Neural-network predictions for possibly hypothetical materials (not simulated directly):

- (221)-oriented Ti5Nb3SiO surface (space group C2221, #20): ML-DFT-PBEsol surface energy 2.33 J/m²
- 86TeO2·14GeO2 glass: ML-r2SCAN+rVV10 (remark: a learned potential made the glass) formation energy -1.18 eV/atom